At the ML-r2SCAN+rVV10 level, TeLuI₂ in R3m, No. 160 shows a mh of 1.24 m0. At the ML-r2SCAN+rVV10 level, monolayer α-In₂Se₃ (octahedral In down)/Ir(100) shows an unrelaxed work of separation W_sep of 3.50 J/m^2. At the ML-r2SCAN+rVV10 with HSE06 band edges level, Ti(101̄0) [P6₃/mmc] deposited on CdF₂(110) [Fm3̄m], lattice match 2 (remark: this method failed a lab check) shows an n-type SBH of 0.01 eV. At the ML-HSE06+SOC level, a Ga₀.₁₈₇₅In₀.₈₁₂₅As/In₀.₈₁₂₅Al₀.₀₆₂₅Ga₀.₁₂₅As heterostructure grown on InP(110) (remark: this method failed a lab check) shows a VBO (In₀.₈₁₂₅Ga₀.₁₈₇₅As relative to In₀.₈₁₂₅Al₀.₀₆₂₅Ga₀.₁₂₅As) of 0.03 eV. At the ML-HSE06 level, TbNa₅O₄ in Pmmn, No. 59 (remark: 4f levels left out) shows a predicted energy band gap of 3.65 eV. According to ML-r²SCAN, a-SiO₂/a-HfO₂ (oxide layer: 50% Be + 50% Ga) (remark: a learned potential made the glass; this method failed a lab check; the HfO2 is largely crystalline) has a Vth shift of 0.127 V. At the ML-r2SCAN+rVV10 with HSE06 band edges level, PdCoO₂(0001) [R3̄m] deposited on InF₃(0001) [R3̄c] (remark: this method failed a lab check) shows an n-type SBH of 0.93 eV. According to an ML model of the study of adsorption in HSE06+D4 (starting from r2SCAN's structures), the (210) surface of BaAu2Bi4 in P42/mnm has a HSE06-D4 Ead of O of 0.53 eV. According to ML-r2SCAN+rVV10, amorphous B50Al42Mg8 oxide (remark: a learned potential made the glass) has a formation energy of -2.85 eV per atom. At the ML-r²SCAN level, a neutral N monovacancy in Mo₃N₄ in R3̄m, No. 166 (nitrogen-rich environment) shows a defect formation enthalpy ΔHf of 1.40 eV. According to ML-r2SCAN with HSE06 band edges, the H-terminated diamond(100)/C₄₉-TiSi₂ interface (remark: this method failed a lab check) has an n-type SBH of 4.84 eV. According to ML-r²SCAN, PtPd9Sn2 in P4/mmm has a plasma frequency ωp of 3.04 eV. According to ML-r²SCAN, Na₆Zn(SO₄)₄·2H₂O in P1̄, No. 2 (remark: without LO-TO splitting) has a highest phonon wavenumber at q = 0 (without LO–TO splitting) of 3578 cm^-1. At the ML-HSE06+SOC level, In0.6875Ga0.3125As/Al0.375Ga0.625Sb on GaSb(001) (remark: this method failed a lab check) shows a CBO (Al₀.₃₇₅Ga₀.₆₂₅Sb relative to In₀.₆₈₇₅Ga₀.₃₁₂₅As) of 1.22 eV. At the ML-HSE06 level, a H-on-O substitution in Zr₂₄GeO₄₇ in P1, No. 1 (remark: further charges may be stable) shows a (+/0) CTL above the VBM of 1.85 eV. According to ML-r2SCAN+rVV10, Y₂MnO₄ in Cmcm, No. 63 has an incompressibility of 150 GPa.